# Properties predicted by machine learning

Crystal & Symmetry & Case & Functional & WF [eV] \\
\hline
(221) orthorhombic AlHo$_3$Si surface & Cmmm & - & ML-r²SCAN & 3.53 \\
(31-2) monoclinic Mn$_2$Si surface & C2/m & - & ML-r²SCAN & 4.47 \\
(100) tetragonal Al$_4$Rh$_5$Mg surface & P4/mmm & - & ML-r²SCAN & 4.07 \\
NiPt2Se4 & P-1 & (100) surface & ML-r²SCAN & 5.38 \\
(11-26) rhombohedral Mo$_5$B$_{12}$ surface & R-3m & - & ML-r²SCAN & 4.71 \\
AgZnIn & P4/nmm & (112) surface & ML-r²SCAN & 4.17 \\
(110) tetragonal CuCaTe$_2$ surface & P4/nmm & - & ML-r2SCAN+rVV10 & 4.74 \\
(31-1) monoclinic PtY$_6$P$_2$S$_3$ surface & C2/m & - & ML-GGA-PBEsol & 3.02 \\
(001) tetragonal VBaN$_2$ surface & P4/nmm & - & ML-r2SCAN+rVV10 & 2.41 \\
(201) monoclinic La$_5$In$_2$Ge$_2$Pt$_2$Rh$_6$ surface & C2/m & - & ML-r²SCAN & 3.15 \\
(101) tetragonal Zn$_3$NbHf$_4$ surface & P4/mmm & - & ML-r²SCAN & 3.83 \\
(150) orthorhombic Al$_4$MnGd surface & Cmcm & - & ML-r²SCAN & 3.97 \\
(110) orthorhombic CuSc$_3$Te surface & Pnma & - & ML-r²SCAN & 3.37 \\
(110) cubic Cu$_3$Pt surface & I4$_1$32 & - & ML-r²SCAN & 4.71 \\
CoAg & Pmma & (101) surface & ML-r²SCAN & 4.38 \\
(10-17) rhombohedral Sc$_2$Si$_3$C$_3$ surface & R-3m & - & ML-r²SCAN & 3.87 \\
(10-10) hexagonal GaTa$_3$C$_2$ surface & P6$_3$/mmc & - & ML-r²SCAN & 3.81 \\
(103) tetragonal Ti$_4$Sc$_5$Mg$_2$Th$_3$N$_8$ surface & I4/mmm & - & ML-r²SCAN & 2.99 \\
(01-12) rhombohedral Au$_2$Mg$_4$Ge surface & R-3m & - & ML-r²SCAN & 3.73 \\
(111) cubic MgHfAu$_2$ surface & Fm-3m & - & ML-r²SCAN & 3.96 \\
(21-30) hexagonal Al$_3$Ta$_5$B surface & P6$_3$/mcm & - & ML-r²SCAN & 4.64 \\
CaLa2Rh2 & P2/m & (001) surface & ML-r²SCAN & 2.51 \\
(021) orthorhombic Nb$_4$B$_3$C$_2$ surface & Cmcm & - & ML-r²SCAN & 3.98 \\
(102) tetragonal Sn$_6$Ru$_4$Sr surface & I-42m & - & ML-r²SCAN & 4.01 \\
(130) orthorhombic In$_5$AuSr$_2$ surface & Cmcm & - & ML-r²SCAN & 3.52 \\
(01-12) rhombohedral Er$_3$Ti$_4$Ge$_3$Te$_8$Rh$_4$ surface & R3 & - & ML-r²SCAN & 4.23 \\
(0001) rhombohedral NiV$_4$ surface & R-3m & - & ML-r²SCAN & 3.92 \\
(041) orthorhombic IrSr$_2$Ba surface & Cmcm & - & ML-r2SCAN+rVV10 & 2.49 \\
W4Al11 & P-1 & (103) surface & ML-r²SCAN & 4.36 \\
PrZr2Sb (210) surface & P4_2/mmc & - & ML-r²SCAN & 3.30 \\
(10-2) monoclinic MgIr$_4$ surface & P2$_1$/m & - & ML-r²SCAN & 4.71 \\
LaSiN & Cmcm & (110) surface & ML-r²SCAN & 2.38 \\